Surrogate-model predictions

Within ML-DFT (r2SCAN), S migration by the interstitial mechanism in SnO in P4/nmm (tetragonal, charge 0) is found to have a migration barrier of 0.85 eV. Rhenium diffusing interstitially in bixbyite scandium(III) oxide in Ia-3 (q = +1) was studied in ML-predicted DFT (r2SCAN), where its migration barrier equals 2.25 eV. A nearest-neighbor Cr_i–Li_Hf pair in monoclinic hafnium dioxide was studied in surrogate hybrid DFT (HSE06), where its binding energy Eb (> 0 is attractive) for Fermi level at the host's own trapped hole's level equals 1.17 eV. A nearest-neighbor Cr_i–Cl_O pair in anatase titania in I4_1/amd was studied in ML-estimated hybrid DFT (HSE06) (remark: shallow levels aren't counted), where its (+4/+5) charge transition level above the VBM equals 1.46 eV. Within ML-DFT (r2SCAN), aluminum diffusing interstitially in Si (silicon) (q = 0) is found to have a migration barrier of 1.36 eV. A nearest-neighbor Sb_Hf–Na_Si pair in hafnon (hafnium orthosilicate) was studied in ML-estimated hybrid DFT (HSE06), where its binding energy Eb (> 0 is attractive) for neutral pair from neutral constituents equals 4.26 eV. Within ML-predicted hybrid DFT (HSE06), a nearest-neighbor Li_i–V_C pair in 4H-silicon carbide is found to have a binding energy Eb (> 0 is attractive) for (V_C–Li_i) (q = +2) formed from V_C (q = +1) + Li_i (q = +1) of 0.8 eV. C on Sn's site next to Ca on Sn's site in rutile SnO2 in P42/mnm was studied in ML-predicted hybrid DFT (HSE06), where its binding energy Eb (> 0 is attractive) for neutral pair from neutral constituents equals 1.74 eV. Within estimated hybrid DFT (HSE06), a nearest-neighbor C_i–Hf_Ga pair in GaN (gallium(III) nitride) is found to have a binding energy Eb (> 0 is attractive) for Fermi energy at the valence band edge of -0.84 eV. Within estimated hybrid DFT (HSE06), a nearest-neighbor Lu_In–As_P pair in InP (indium(III) phosphide) is found to have a binding energy Eb (> 0 is attractive) for neutral pair from neutral constituents of -0.03 eV. Within ML-hybrid DFT (HSE06), S on O's site next to Zr on Al's site in α-Al2O3 in R-3c is found to have a binding energy Eb (> 0 is attractive) for (S_O–Zr_Al) (q = 0) formed from S_O (q = 0) + Zr_Al (q = 0) of 0.31 eV. A nearest-neighbor V_Zr–Be_Si pair in zircon (ZrSiO4) was studied in estimated hybrid DFT (HSE06) (remark: shallow levels aren't counted), where its (-2/-1) charge transition level above the VBM equals 1.89 eV. Within estimated DFT (r2SCAN), gold diffusing interstitially in ZnO (zinc(II) oxide) (q = -1) is found to have a migration barrier of 0.94 eV. A nearest-neighbor Sn_In–B_In pair in InGaZnO4 (IGZO) in P2/m (atomically ordered alloy) was studied in estimated hybrid DFT (HSE06) (remark: shallow levels aren't counted), where its (+1/+2) charge transition level above the VBM equals 0.06 eV. Within ML-hybrid DFT (HSE06), a nearest-neighbor Si_Zr–Ge_Zr pair in monoclinic zirconium oxide in P2_1/c is found to have a binding energy Eb (> 0 is attractive) for (Ge_Zr–Si_Zr) (q = 0) formed from Ge_Zr (q = 0) + Si_Zr (q = 0) of 0.61 eV. A nearest-neighbor V_C–Pt_C pair in diamond (carbon) was studied in ML-estimated hybrid DFT (HSE06) (remark: shallow levels aren't counted), where its (-2/-1) charge transition level above the VBM equals 4.12 eV. A nearest-neighbor Y_La–C_La pair in hexagonal lanthanum(III) oxide was studied in ML-predicted hybrid DFT (HSE06), where its binding energy Eb (> 0 is attractive) for (C_La–Y_La) (q = +2) formed from C_La (q = +2) + Y_La (q = 0) equals 0.39 eV. Within ML-hybrid DFT (HSE06), cobalt diffusing interstitially in MgO (magnesia) (q = +2) is found to have a migration barrier of 0.57 eV. A nearest-neighbor W_Ge–S_Ge pair in Ge (germanium) was studied in ML-predicted hybrid DFT (HSE06) (remark: shallow levels aren't counted), where its (+1/+2) charge transition level above the VBM equals 0.43 eV. Vanadium diffusing interstitially in rutile germanium oxide in P4_2/mnm (q = +2) was studied in ML-predicted hybrid DFT (HSE06), where its migration barrier equals 1.14 eV. Antimony diffusing interstitially in zinc-blende ZnS in F-43m (q = +2) was studied in ML-estimated DFT (r2SCAN), where its migration barrier equals 0.89 eV. Within ML-predicted hybrid DFT (HSE06), a nearest-neighbor V_O–W_Hf pair in ordered Hf0.5Zr0.5O2 in Pc (atomically ordered alloy) (remark: shallow levels aren't counted) is found to have a (+3/+4) charge transition level below the CBM of 2.74 eV. Within ML-predicted hybrid DFT (HSE06), Mg on B's site next to interstitial As in cubic BAs in F-43m is found to have a binding energy Eb (> 0 is attractive) for (Mg_B–As_i) (q = -1) formed from Mg_B (q = -1) + As_i (q = 0) of 0.38 eV. A nearest-neighbor Ni_i–V_Ce pair in fluorite cerium(IV) oxide was studied in ML-hybrid DFT (HSE06), where its binding energy Eb (> 0 is attractive) for (V_Ce–Ni_i) (q = -3) formed from V_Ce (q = -4) + Ni_i (q = +1) equals 2.45 eV.